Surrogate-model predictions

At the ML-estimated HSE level, a P-for-O substitution complexed with an Y-for-Hf substitution (PO–YHf) in monoclinic HfO$_{2}$ (space group P2$_{1}$/c) (remark: shallow levels aren't counted) shows a (2+/+) thermodynamic transition level above the valence band edge of 2.63 eV.